Estimates, from a fitted model

# ML-estimated nanoindentation hardness [GPa]; ML-estimated thermal conductivity k [W/(m K)]
SrAl2S4 [Pnma] | 2.70, 2.24
Cu₂V₃Mg₂AgO₁₂ | 6.6, 2.04
AgLaSrO₃ [Pnma] | 4.55, 1.69
Ta₀.₀₆Nb₀.₉₄ [P6₃/mmc] | 1.27, 38.3
Ni₀.₄Fe₀.₂₄Cd₀.₁₆Cr₀.₂ | 2.69, 16.2
Sn₆Ba | 0.89, 7.0
PbSiSe₃ | 1.41, 0.66
KSe₂IBr₈ | 0.69, 0.464
Cr₀.₉₅Mn₀.₀₅B₂ | 17.8, 36.6
RhKSe₂ | 2.34, 2.72
Mo₃AlH₇Se₂ [P1̄] | 3.01, 3.44
Ca5P12Ni18.3Rh0.7 | 7.8, 15.6
Ga₅Ho₃S₁₂ | 4.07, 1.99
MoCo | 7.8, 34.5
Hf₀.₂Nb₀.₈B₂ | 24.1, 75
HfNbTa0.95Ag0.05 | 3.63, 16.7
Hf₀.₉₇Tm₀.₀₃O₁.₉₂₆ | 9.8, 6.1
Cr0.53FeCo1.47Ge | 6.3, 13.0
WMoFeNbTa | 7.9, 25.7
ZrYbS | 4.33, 8.8
CuCrCaS₃ | 2.84, 1.40
CdAgBi | 1.17, 21.9